Machine-learning estimates, not calculations

At the ML-estimated r²SCAN+rVV10 level, Fm-3m Fe3Si(111) on P21/m Pt6Si5(001) shows a separation work of 3.94 J m-2. According to ML-estimated r²SCAN+rVV10, hexagonal BaAgP(10$\bar{1}$0) covered by cubic HfN(100) (remark: this method failed a lab check: work of separation) has a separation work of 1 J m-2. At the ML-estimated r²SCAN+rVV10 level, cubic Laves phase YNi$_{2}$(111) covered by kagome CoSn(10$\bar{1}$0) shows a separation work of 3.24 J m-2. At the ML-estimated r²SCAN+rVV10 level, tetragonal CuAlS$_{2}$(110) covered by fcc Cu(110) (remark: this method failed a lab check: work of separation) shows a separation work of 1.59 J m-2.